Machine-learning estimates, not calculations

film of cubic YSb(100) on tetragonal BPO$_{4}$(100) / ML-r2SCAN+rVV10 (remark: this method failed a lab check: work of separation) / ideal work of separation: 0.52 J/m2
film of tetragonal TiAlN$_{2}$(001) [rock salt (100)] on fcc Al(110) / ML-r2SCAN+rVV10 / ideal work of separation: 1.54 J/m2
film of cubic CoAl(111) on monoclinic YTaO$_{4}$(010) / ML-r2SCAN+rVV10 (remark: this method failed a lab check: work of separation) / ideal work of separation: 1.54 J/m2
film of cubic Ir$_{3}$Ge$_{7}$(100) on tetragonal MnO$_{2}$(100) / ML-r2SCAN+rVV10 (remark: this method failed a lab check: work of separation) / ideal work of separation: 1.59 J/m2
film of rutile IrO$_{2}$(101) on C15 YRh$_{2}$(111) / ML-r2SCAN+rVV10 / ideal work of separation: 4.6 J/m2
film of trigonal Ag$_{2}$F(10-10) on tetragonal MnIr(101) / ML-r2SCAN+rVV10 / ideal work of separation: 2.28 J/m2
film of tetragonal Ni$_{3}$P(100) on rock-salt HgPo(100) / ML-r2SCAN+rVV10 / ideal work of separation: 1.95 J/m2
film of fcc Cu(111) on orthorhombic Ge$_{2}$ON$_{2}$(110) / ML-r2SCAN+rVV10 (remark: this method failed a lab check: work of separation) / ideal work of separation: 1.78 J/m2
film of hexagonal Re(10-11) on hexagonal Ru(0001) / ML-r2SCAN+rVV10 / ideal work of separation: 5.83 J/m2
film of hexagonal Ta$_{4}$AlC$_{3}$(0001) on orthorhombic Te$_{2}$SO$_{7}$(110) / ML-r2SCAN+rVV10 (remark: this method failed a lab check: work of separation) / ideal work of separation: 2.69 J/m2
film of tetragonal YSi$_{2}$(103) on tetragonal SmSF(001) / ML-r2SCAN+rVV10 (remark: this method failed a lab check: work of separation) / ideal work of separation: 0.83 J/m2
film of CrB-type TaB(001) on orthorhombic LaAsTe(101) / ML-r2SCAN+rVV10 (remark: this method failed a lab check: work of separation) / ideal work of separation: 1.55 J/m2
film of cubic ZnSe(110) on monoclinic LaTaO$_{4}$(100) / ML-r2SCAN+rVV10 / ideal work of separation: 0.75 J/m2
P42/mnm Ti2N(111) on P4/mmm CoPt(101) / ML-r2SCAN+rVV10 / ideal work of separation: 4.46 J/m2
film of orthorhombic Ti$_{6}$Ge$_{5}$(010) on cubic La(111) / ML-r2SCAN+rVV10 / ideal work of separation: 2.64 J/m2
film of cubic LaPd$_{3}$(100) on orthorhombic PbZrO$_{3}$(001) / ML-r2SCAN+rVV10 (remark: this method failed a lab check: work of separation) / ideal work of separation: 2.35 J/m2